* largely disordered Al3Ir on amorphous ZrO2 with 4.5 O/nm² between them: ML-r2SCAN (remark: a learned potential made the glass; this method failed a lab check) effective work function 3.5 eV
* non-crystalline Co–Fe–P (58 at.% Co, 25 at.% Fe and 17 at.% P): ML-r2SCAN (remark: a learned potential made the glass; the modulus is about 15% above a fully relaxed glass's) Young's modulus 159 GPa
* Ta–Te–Se–S glass (5 at.% Ta, 18 at.% Te, 4 at.% Se and 73 at.% S): ML-r2SCAN+rVV10 (remark: a learned potential made the glass) Young's modulus 14 GPa
* YCo5 (0001) (P6/mmm) on top of MoS2 (0001) (P6_3/mmc): ML-r2SCAN+rVV10 (remark: this method failed a lab check) work of separation 1.6 J/m²
* Mg3Sn2O7 in Cmcm, #63, (111) surface plane, from the bulk band edges: ML-HSE06 ionization energy 7.5 eV
* V5As in Cmmm, #65, As–V antisite pair, charge: 0: ML-r2SCAN energy to exchange two nearby atoms 1.3 eV
* ordered In0.25Ga0.75N in P-6m2, #187: ML-PBEsol energy of formation -0.3 eV/atom
* HfTaSi in P4/mbm, (201) surface: ML-r2SCAN work function 4.3 eV
* Rb8At7IF16 in R-3m, #166: ML-r2SCAN estimated band gap 1.7 eV
* InAs0.3125P0.6875/AlAs0.5625Sb0.4375 on InP(001): ML-HSE06+SOC (remark: this method failed a lab check) electron barrier from the first layer into the second 0.7 eV
* Ca (110) (Fm-3m)/CaO2 (001) (I4/mmm): ML-r2SCAN+rVV10 with HSE06 band edges (remark: this method failed a lab check) electron barrier 1.6 eV
* crystalline RuW/HfO2 gate stack, with 4.5 interfacial O atoms per nm²: ML-r2SCAN (remark: a learned potential made the glass; this method failed a lab check) effective work function 4.6 eV
* Ti4BiSb in Cmmm: ML-r2SCAN plasma frequency 2.5 eV
* a-SiO2/a-HfO2 heterostructure with a ternary oxide interlayer of 75 cation% C and 25 cation% Lu: ML-r2SCAN (remark: a learned potential made the glass; this method failed a lab check; the HfO2 is largely crystalline) threshold shift -0.46 V
* Zr3O (11-23) (R-3c)/C (100) (Fd-3m): ML-r2SCAN+rVV10 with HSE06 band edges (remark: this method failed a lab check) electron barrier 4.2 eV
* Y5HfN6 in C2/m, (010) surface: ML-r2SCAN surface energy 2.1 J/m2
* AgNi7 in Fm-3m, #225, (331) surface plane: ML-r2SCAN surface energy 2.0 J/m2
* La0.41Te0.36Al0.14Ta0.09Ox glass: an ML model of a learned potential density 5.4 g/cm³
* Ti3TaRh8 in R3m, #160, (01-15) surface plane: ML-r2SCAN surface energy 2.3 J/m2
* Os(0001) on Nb2C(01−11) (anti-CdI2 structure): ML-r2SCAN+rVV10 (remark: this method failed a lab check) work of separation 4.8 J/m²
* RbTaO3 (rubidium tantalate) in C2/m, #12, S_O defect, at the defect's most favorable μ limit: ML-r2SCAN with HSE06 band edges (remark: further charges may be stable) formation energy with Fermi level in mid gap 1.0 eV
* amorphous Al43Si35Sc13Ti9 oxide: ML-r2SCAN (remark: a learned potential made the glass) formation energy -3.1 eV/atom
* RaNi2O2 in I41/amd, Ni migration by the interstitial mechanism, charge: 1, path: the easiest: ML-r2SCAN on a learned potential's paths migration barrier 0.6 eV
* orthorhombic barium germanate, Ga_O defect: ML-r2SCAN with HSE06 band edges (remark: further charges may be stable) transition level above valence band (+1/0) 3.6 eV